## Sr2SiO4 [Pnma, #62]
ML-r2SCAN with spin–orbit coupling results
spin splitting ΔCB: 0.0 meV

## C2H6MgO6 [Pbca, #61]
ML-r2SCAN with spin–orbit coupling results
spin splitting ΔCB: 0.0 meV

## ScAl7O12 [R-3]
ML-r2SCAN with spin–orbit coupling results
spin splitting ΔCB: 0.0 meV

## C26H38Rb2N4 [P-1]
ML-r2SCAN with spin–orbit coupling results
spin splitting ΔCB: 0.0 meV

## RbBaNbS4 [P21/m, #11]
ML-r2SCAN with spin–orbit coupling results
spin splitting ΔCB: 0.0 meV

## Ba8AuAs5 [I-4, #82]
ML-r2SCAN with spin–orbit coupling results
spin splitting ΔCB: 107.3 meV

## Ca15Mg5S16O4 [Cmm2]
ML-r2SCAN with spin–orbit coupling results
spin splitting ΔCB: 0.0 meV

## CuH2C4O4 [P1, #1]
ML-r2SCAN with spin–orbit coupling results
spin splitting ΔCB: 0.1 meV

## Bi12TiO20 [I23, #197]
ML-r2SCAN with spin–orbit coupling results
spin splitting ΔCB: 64.3 meV

## C22H16Nb6O10Cd [P-1]
ML-r2SCAN with spin–orbit coupling results
spin splitting ΔCB: 0.0 meV

## CdPoI [C2/m, #12]
ML-r2SCAN with spin–orbit coupling results
spin splitting ΔCB: 0.0 meV

## K2Mo2O7 [P-1]
ML-r2SCAN with spin–orbit coupling results
spin splitting ΔCB: 0.0 meV